{"compound": "orthorhombic VCa2O4", "space_group": "Pna21, orthorhombic", "method": "ML-DFT-HSE06", "electronic dielectric constant": 3.67}
{"compound": "MgSc2C2", "space_group": "P42/nmc", "method": "ML-DFT-r2SCAN", "electronic part of the relative permittivity at the r²SCAN level": 11.8}
{"compound": "orthorhombic Te2Se2O3", "space_group": "P212121, orthorhombic", "method": "ML-DFT-r2SCAN", "electronic part of the relative permittivity at the r²SCAN level": 6.28}
{"compound": "Ta2Co2AlSb", "space_group": "I-42d", "method": "ML-DFT-HSE06", "electronic dielectric constant": 18.3}
{"compound": "monoclinic Mg2Ag3AsO6", "space_group": "C2/m, monoclinic", "method": "ML-DFT-r2SCAN", "electronic dielectric constant": 5.04}
{"compound": "triclinic ZrCl2", "space_group": "P-1, triclinic", "method": "ML-DFT-HSE06", "electronic dielectric constant": 6.87}
{"compound": "cubic TiCrLaBaO6", "space_group": "F-43m, cubic", "method": "ML-DFT-HSE06", "electronic dielectric constant": 5.25}
{"compound": "monoclinic ZnMgB4Si2N8", "space_group": "Pc, monoclinic", "method": "ML-r²SCANh", "electronic dielectric constant": 4.34}